Machine-learning estimates, not calculations

1. monoclinic HfO2 (P21/c), extra C atom between lattice sites and interstitial Fe side by side: ML-HSE06 stabilization energy of the pair in C_i(+4) + Fe_i(+2) → C_i–Fe_i(+6) -1.31 eV
2. 4H-SiC (P63mc), first-neighbour pair formed by the Sc_Si substitutional defect and a single N interstitial: ML-estimated HSE06 binding energy (positive if they attract) (Sc_Si(-1) + N_i(-1) → Sc_Si–N_i(-2)) 0.16 eV